{"formula": "CsLa2CuSeS3", "sg": "Cmcm", "xc": "ML-r2SCAN+rVV10", "remark": "without LO-TO splitting", "highest zone-center phonon [cm⁻¹]": 295}
{"formula": "NaCaSrFeSe4", "sg": "C2/c", "xc": "ML-r²SCAN", "remark": "without LO-TO splitting", "highest zone-center phonon [cm⁻¹]": 277}
{"formula": "Cs2C7N", "sg": "C2/c", "xc": "ML-r²SCAN", "remark": "without LO-TO splitting", "highest zone-center phonon [cm⁻¹]": 1768}
{"formula": "Al3MnO8", "sg": "P63mc", "xc": "ML-r2SCAN+U", "remark": "without LO-TO splitting", "highest zone-center phonon [cm⁻¹]": 865}
{"formula": "RbNa2Ge2Br7", "sg": "Imm2", "xc": "ML-r2SCAN+rVV10", "remark": "without LO-TO splitting", "highest zone-center phonon [cm⁻¹]": 202}
{"formula": "Ba2ScTe3", "sg": "C2/m", "xc": "ML-r2SCAN+rVV10", "remark": "without LO-TO splitting", "highest zone-center phonon [cm⁻¹]": 171}
{"formula": "FrCsYbCl4", "sg": "Fddd", "xc": "ML-r2SCAN+U", "remark": "without LO-TO splitting", "highest zone-center phonon [cm⁻¹]": 238}
{"formula": "BaPd2F6", "sg": "P-31m", "xc": "ML-r2SCAN+U", "remark": "without LO-TO splitting", "highest zone-center phonon [cm⁻¹]": 450}
{"formula": "Cs9Te4P6Au3S23", "sg": "Cc", "xc": "ML-r2SCAN+rVV10", "remark": "without LO-TO splitting", "highest zone-center phonon [cm⁻¹]": 610}
{"formula": "Y2O2Se", "sg": "P-3m1", "xc": "ML-r²SCAN", "remark": "without LO-TO splitting", "highest zone-center phonon [cm⁻¹]": 459}
{"formula": "SrZn12", "sg": "Fm-3c", "xc": "ML-r²SCAN", "remark": "without LO-TO splitting", "highest zone-center phonon [cm⁻¹]": 229}
{"formula": "Cu2MnCr2S6", "sg": "C2/m", "xc": "ML-r²SCAN", "remark": "without LO-TO splitting", "highest zone-center phonon [cm⁻¹]": 377}
{"formula": "MgZr8Al6", "sg": "P3m1", "xc": "ML-r²SCAN", "remark": "without LO-TO splitting", "highest zone-center phonon [cm⁻¹]": 357}
{"formula": "YSc(BiO3)2", "sg": "R-3", "xc": "ML-r2SCAN+U", "remark": "without LO-TO splitting", "highest zone-center phonon [cm⁻¹]": 633}
{"formula": "Rb2CaH4", "sg": "I4/mmm", "xc": "ML-r²SCAN", "remark": "without LO-TO splitting", "highest zone-center phonon [cm⁻¹]": 1123}
{"formula": "TlScGeSe3", "sg": "P21/m", "xc": "ML-r2SCAN+rVV10", "remark": "without LO-TO splitting", "highest zone-center phonon [cm⁻¹]": 261}
{"formula": "BaSr3Ge10N16", "sg": "P1", "xc": "ML-r²SCAN", "remark": "without LO-TO splitting", "highest zone-center phonon [cm⁻¹]": 923}
{"formula": "Sr2Sc9B4N4O15", "sg": "R-3", "xc": "ML-r²SCAN", "remark": "without LO-TO splitting", "highest zone-center phonon [cm⁻¹]": 1270}
{"formula": "Mg4Cu7HgS12", "sg": "C2/m", "xc": "ML-r²SCAN", "remark": "without LO-TO splitting", "highest zone-center phonon [cm⁻¹]": 376}
{"formula": "LaPt2Ga2", "sg": "Cmc21", "xc": "ML-r²SCAN", "remark": "without LO-TO splitting", "highest zone-center phonon [cm⁻¹]": 208}
{"formula": "Rh2WO7", "sg": "P21", "xc": "ML-r2SCAN+U", "remark": "without LO-TO splitting", "highest zone-center phonon [cm⁻¹]": 833}
{"formula": "Pb4TeBr6", "sg": "Cm", "xc": "ML-r2SCAN+rVV10", "remark": "without LO-TO splitting", "highest zone-center phonon [cm⁻¹]": 154}
{"formula": "RaBaWO5", "sg": "Pnma", "xc": "ML-r2SCANh", "remark": "without LO-TO splitting", "highest zone-center phonon [cm⁻¹]": 882}
{"formula": "Ca3MnS4", "sg": "P-4m2", "xc": "ML-r2SCAN+rVV10", "remark": "without LO-TO splitting", "highest zone-center phonon [cm⁻¹]": 313}